These calculated values have been blurred a little, so none is exact.

Checked the approximate HSE06 + SOC electron barrier from the first layer into the second for the CdTe/HgxCd1−xTe (x = 0.125) heterojunction, (001) orientation, at the in-plane lattice constant of CdTe and got -0.17 eV.
Estimated conduction offset (film less substrate) for triclinic HfZrO4(001) [baddeleyite (001)] grown on SrSb2O6(10-12) (approximate r2SCAN+rVV10 with HSE06 band edges): 1.24 eV.
With approximate r2SCAN, the migration barrier (along [0 1 0]) for Sn migration by the interstitial mechanism in Al2O3 (C2/m, θ-phase, charge 0) is about 0.10 eV.
Approximate r2SCAN | iridium in copper at 750 K | free energy of segregation to grain boundaries | 0.1 eV
Our approximate HSE06 estimate of the segregation energy (from the interior of Si0.5Ge0.5) for Tl in place of Ge or Si at the interface of Si0.5Ge0.5 on Si(001) (1.69×10¹⁴ per cm²) (remark: the alloy is an ordered stand-in) is 0.0 eV.
Modelling the gallium dopant replacing silicon at site 1 of atomic plane 3 (coordinated by 4 Si) at the interface between silicon and amorphous Ti0.50Si0.50, sample 22 with approximate r2SCAN (VASP, relaxed), one finds that the segregation energy from the bulk is about -0.43 eV.
The approximate HSE06 data give the binding energy (positive if they attract) (between neutral defects) for N incorporated on the S sublattice complexed with C incorporated on the S sublattice in 2H-molybdenum(IV) sulfide as about 1.07 eV.
With exchange and correlation described by approximate HSE06, the top of the highest hop in which the guest moves for B migration by the vacancy mechanism in C (Fd-3m, diamond-cubic, on C's site, paired with a vacancy of C, charge -2, unpaired electrons: 1) is 0.97 eV.
Here the hole barrier from the lower sheet into the upper for the InSe/WSe2 vdW heterojunction (remark: this method failed a lab check: barrier for holes) is given by approximate r2SCAN+rVV10 with HSE06 band edges as about 1.40 eV.
According to approximate HSE06, the binding energy (positive if they attract) (between neutral defects) for S on O's site next to interstitial O in monoclinic HfO2 (P21/c) (remark: S_O–O_i(0) has rearranged away from the named sites) equals about 1.69 eV.
For P41212 SiO2(001) on F-43m ZnS(100), we find the approximate r2SCAN+rVV10 with HSE06 band edges valence offset (film less substrate) to be -2.0 eV.
The approximate HSE06 value of the metastable transition level above valence band (0/-1) for H in an interstitial position complexed with Ca incorporated on the Y sublattice in cubic yttrium(III) oxide (Ia-3) is about 5.50 eV.
The approximate HSE06 value of the binding energy (positive if they attract) (Fermi level at the host's own trapped hole's level) for W on In's site next to a vacancy of In in bixbyite In2O3 (Ia-3) (remark: the host may rearrange around W_In–v_In(+3); v_In(+2) can rearrange into a lower defect; the host may rearrange around v_In(+2)) is about 0.10 eV.
The entry for the ZnxCd1−xS (x = 0.375)/Hg0.0625Zn0.75Mg0.1875S heterojunction, (001) orientation, at the in-plane lattice constant of ZnSe records the approximate HSE06 + SOC hole barrier from the first layer into the second as -0.2 eV.
The entry for O as an interstitial at the interface of Ge on Si(111) (1.95×10¹⁴ per cm²) records the approximate HSE06 segregation energy (from the interior of Si) as -0.01 eV.
System: Hf on Al's site next to N on O's site in α-Al2O3 (R-3c) (remark: Hf_Al–N_O(+4) may not be converged); functional: approximate PBE0; metastable transition level above valence band (+4/+3): about 1.13 eV.
Based on approximate r2SCAN, the valence band offset (In0.5Al0.5P less In0.5Ga0.5P) for the junction between the In0.5Al0.5P layer and the underlying (001)-oriented In0.5Ga0.5P is estimated at -0.34 eV.
Approximate r2SCAN puts the transition level above valence band (+2/0) for H in an interstitial position complexed with H in an interstitial position in cubic scandium(III) oxide (Ia-3) at about 2.54 eV.
